Learned estimates of DFT results for possibly hypothetical materials:

ML-GGA-PBEsol run on Ca5Ru2Sb (space group R-3m) finished: shear modulus of elasticity = 18.3 GPa
ML-HSE06+SOC run on aluminum phosphide/In0.5625Ga0.4375As0.3125P0.6875 heterojunction, strained to GaAs (001) (remark: this method failed a lab check) finished: conduction band discontinuity ΔEc (positive if higher in In0.5625Ga0.4375As0.3125P0.6875) = 0.24 eV